{"formula": "In0.3125Al0.6875N/AlN interface, coherently strained to (0001)-oriented AlN", "xc": "ML-HSE06+SOC", "remark": "this method failed a lab check", "electron barrier from the first layer into the second [eV]": 1.71}